{"formula": "Sr4AsTe2Cl", "sg": "I4/mmm", "xc": "ML-r2SCANh", "predicted band gap [eV]": 2.08}
{"formula": "Zr on BeTe(110)", "xc": "ML-r2SCAN", "interface energy [J/m²]": -0.24}
{"formula": "Rb2TlInO4(001) surface", "sg": "P2/m", "case": "from the bulk band edges", "xc": "ML-r2SCAN+U", "ionization potential [eV]": 1.76}
{"formula": "VP4/BAs(110) Schottky contact", "xc": "ML-r2SCAN with HSE06 band edges", "remark": "this method failed a lab check", "electron barrier [eV]": 1.27}
{"formula": "CaS(100) grown on hexagonal CdS(11-20)", "xc": "ML-r2SCAN+rVV10 with HSE06 band edges", "valence offset (film less substrate) [eV]": -0.10}
{"formula": "LiCaF4", "sg": "P21/c", "xc": "ML-HSE06", "predicted band gap [eV]": 3.51}
{"formula": "Si–Si0.6875Ge0.25Sn0.0625 heterointerface, (001) orientation, at the in-plane lattice constant of Ge", "xc": "ML-HSE06+SOC", "remark": "this method failed a lab check", "hole barrier from the first layer into the second [eV]": -0.16}
{"formula": "amorphous germanium-antimony-tellurium-sulfur (37 at.% Ge, 29 at.% Sb, 24 at.% Te and 10 at.% S)", "xc": "ML-r2SCAN+D3", "remark": "a learned potential made the glass", "formation energy [eV/atom]": 0.03}
{"formula": "Sr3Ge2O7", "sg": "Cmcm", "case": "Sr migration by the interstitial mechanism, charge: 2, path: the easiest", "xc": "ML-r2SCAN on a learned potential's paths", "migration barrier [eV]": 1.04}
{"formula": "Cd2GaAlSb2Te2", "sg": "Pm", "xc": "ML-r2SCAN+rVV10", "hole mass [m_e]": 0.33}
{"formula": "CaF2(110) grown on Cu2ZnSnS4(100)", "xc": "ML-r2SCAN+rVV10", "remark": "this method failed a lab check", "work of separation [J/m²]": 0.19}
{"formula": "Sr6SnO8(111) surface", "sg": "Fm-3m", "xc": "ML-RPBE", "adsorption energy of N by RPBE [eV]": 1.14}